Formula & Symmetry & Theory & Result \\
\hline
BaCaN$_{2}$ (barium calcium nitride) & Pnna & ML-r²SCAN shifted to the HSE06 gap & ideal solar cell efficiency η (thickness L = 0.5 μm, direct absorption) 26.9 % \\
Ba4Sc6Al4Si3Ru3 & I4mm & ML-r2SCAN & D(E$_{F}$) 0.477 per eV per atom \\
Mn$_{2}$PdO$_{6}$ (manganese palladium oxide) & C2/m & ML-r²SCAN+U+rVV10 & F$_{vib}$(298 K) 64 meV/atom \\
FrBaZn2P4Au & R3 & ML-r2SCAN & frequency of the strongest IR mode 281 cm⁻¹ \\